Machine-learning estimates, not calculations

## HfO2 in Pca21, Zr on Hf's site next to interstitial F
ML-estimated DFT-HSE06 results
pair binding energy (neutral defects, energy cost of separating the pair): 0 eV